{"compound": "lanthanum rhodate", "space_group": "#62", "system": "substitutional chlorine impurity at the oxygen site", "method": "ML-DD-RSH-CAM", "remark": "further charges may be stable", "(1+/0) CTL above the VBM [eV]": 1.9}
{"compound": "Na₂B₂S₅", "space_group": "#62", "system": "sulfur-on-sodium antisite", "method": "ML-HSE06", "remark": "further charges may be stable", "(1+/0) CTL above the VBM [eV]": 1.0}
{"compound": "GdCo7B2Mo7C8", "space_group": "P3m1", "method": "ML-PBEsol", "modulus of rigidity (G) [GPa]": 137}
{"compound": "RaCu3O4", "space_group": "Cmmm", "method": "ML-r²SCAN+U+rVV10", "bulk modulus K [GPa]": 88}